Source of all values: a machine-learned model estimating the named method's output, not calculations or measurements. Some random noise has been added.

Density functional theory with ML-estimated HSE06 puts the neutral binding energy (referenced to the two isolated neutral defects, positive if pairing is favoured) for B at an interstitial site adjacent to the Fe-on-Ti substitution in rutile TiO2 at 3.66 eV.
For the 1NN complex of an extra Sc atom between lattice sites with interstitial Pd in silicon, the ML-estimated HSE06 neutral-pair binding energy (positive when the pair is more stable than its separate neutral parts) is 1.2 eV.
The table lists the ML-estimated r2SCAN segregation energy (energy change on moving the dopant from inside the semiconductor to its most stable interface site) for Zr5Ge3 on Ge(110) with substitutional C on the Ge site at the interface (remark: an idealized interface) as -1.98 eV.
For a substitutional P atom at an interface site in the YIn3/Si(110) stack (remark: an idealized interface), the energy of segregation (dopant at the optimal interface site minus dopant in the semiconductor) expected from ML-estimated r2SCAN is -0.7 eV.
